compound, symmetry, functional, result
MnSbO4, Cmmm, ML-HSE, electronic permittivity 4.44
Cu6Si4Pb2Se13, C2/c, ML-HSE, electronic permittivity 8.3
SrVH3BAs2O10, C2/c, ML-HSE, electronic permittivity 2.92
ZrHf2O6, C2/c, ML-HSE, electronic permittivity 4.29
AlC3N5, Pmmn, ML-r²SCAN, electronic permittivity 3.34
CrSBr (chromium sulfide bromide), Pmmn, ML-r2SCAN+rVV10 and HSE06, electronic permittivity 6.49
Ca5Si2N6, C2/c, ML-r²SCAN, electronic permittivity by r2SCAN 4.78
SnPSe, P1, ML-r²SCAN, electronic permittivity by r2SCAN 12.9
La3AgIn2Se8, Pmc2_1, ML-r2SCAN and HSE06, electronic permittivity 7.75
Cd3Fe2B6W3O24, Pm, ML-r²SCAN, electronic permittivity by r2SCAN 4.23
K6TeH6S2, P-1, ML-HSE, electronic permittivity 2.81
Zn2GaSbN4, Pmn2_1, ML-r²SCAN, electronic permittivity by r2SCAN 6.51
RbBaFeO3, Cmce, ML-r2SCAN+U and HSE06, electronic permittivity 3.42
Zr2Se3S3, Pm, ML-r²SCAN, electronic permittivity by r2SCAN 7.95
Fe3CoO6, Pnma, ML-r2SCAN+U and HSE06, electronic permittivity 5.87
Ti2O3F2, Immm, ML-HSE, electronic permittivity 4.24